Calculated results with some random noise added

When a nearest-neighbor Al_Zr–N_O pair in monoclinic ZrO2 is calculated with approximate HSE (remark: Al_Zr–N_O(+4) has rearranged away from the named sites), the trap level Et − Ev (4+/3+) is 1.14 eV.
We ran approximate HSE on a nearest-neighbor Si_Hf–V_O pair in baddeleyite-type HfO2 and found that its trap level Et − Ev (2+/0) is 4.12 eV.